Learned estimates of DFT results for possibly hypothetical materials:

With ML-HSE06 hybrid DFT, we obtain for BiTeI (#156) a predicted band gap of 1.63 eV.